Approximate values from a learned model (not calculations)

ML-DFT-HSE06 predicts that a Sb vacancy defect in PdTbSb (No. 216) (remark: further charges may be stable; 4f levels left out) has a (+/0) charge transition level above the VBM of 0.24 eV.

ML-r2SCAN+rVV10 predicts that melt-quenched amorphous B₀.₄₃Si₀.₄₂Ga₀.₁₅O₁.₇₁ (remark: a learned potential made the glass) has a Young's modulus of elasticity of 44.4 GPa.